## monoclinic lanthanum diarsenide (#9), C at the As position, growth conditions giving the lowest defect formation energy
ML-r2SCAN with HSE06 band edges results
remark: further charges may be stable
defect formation energy at mid-gap: 3.6 eV